About these data: all values are estimated by a machine-learned model of the named method and are neither calculated nor measured. Some random noise has been added.

The surrogate r2SCAN+rVV10 result for the work of separation of an overlayer of Sb(0001) on Re-ended rhenium diboride-type ReB2(0001) with C at 1.00 monolayer coverage at the buried interface (remark: this method has passed no lab check, and failed one on pairs that react) is about 1.36 J m⁻².
Within surrogate r2SCAN, the relaxed separation work (lower of the values for leaving the impurity on the film or on the substrate) for Rh(111) on Al2O3(0001) (corundum type) with B at a dose of 6.4e14 cm^-2 between them (remark: not checked against measurements) comes to 2.5 J m⁻².
The surrogate r2SCAN number for the relaxed work of separation (impurity left on the energetically preferred surface) of NiAl(110) in contact with anti-rutile-type Ti2N(110) across an interface containing O at a dose of 4.8e14 cm^-2 (remark: not checked against measurements) is 1.0 J m⁻².
The surrogate r2SCAN prediction for the interfacial dopant segregation energy of one Se atom in place of a host Si atom at the interface that Si(111) forms with Ru (hcp) (remark: an idealized interface) is -1.6 eV.
For the interface between Bi(0001) and monoclinic tungsten trioxide-type WO3(-101) containing 5.3 atoms of C per square nanometre (remark: not checked against measurements), surrogate r2SCAN gives the work of separation after relaxation as 0.1 J m⁻².
At the surrogate r2SCAN level, the interfacial segregation energy (energy at the preferred interface site, taking the semiconductor interior as zero) for substitutional Bi on the Si site at the buried interface of Mg-covered SiGe(110) (remark: an idealized interface) is -1.4 eV.
We consider monolayer WS2 containing an extra Mn atom on the monolayer and the Se-on-S substitution as nearest neighbours, for which the surrogate HSE06 defect-pair binding energy (all species neutral, positive for attraction) is 0.5 eV.
The surrogate HSE06 number for the complex binding energy (> 0 is attractive) for neutral pair from neutral constituents of a B–As defect pair (B_i–As_O) in o-HfO2 (Pca21) is 3.5 eV.
At the surrogate HSE06 level, the binding energy (positive if they attract) (between neutral defects) for a nearest-neighbor C_S–Li_i pair in zinc-blende ZnS is 3.5 eV.
Note on interstitial C next to interstitial O in alpha-SnO (P4/nmm): binding energy (positive if they attract) (between neutral defects) with surrogate HSE06 is about 0.6 eV.
The table lists the surrogate HSE06 binding energy Eb (neutral pair from neutral constituents, isolated defects minus complex) for the (Oᵢ–Cl_Si) defect complex in elemental silicon (Si) as 2.2 eV.
For the complex binding energy for neutral pair from neutral constituents (> 0 is attractive) for the F–Fe complex (F_i–Fe_i) in InGaZnO4 (P2/m, ordered alloy phase), the surrogate HSE06 value is 3.1 eV.
